Approximate values from a learned model (not simulated directly).

hexagonal CeCuSi (space group No. 194)
functional: ML-r²SCAN
spin polarization at the Fermi level: 76 %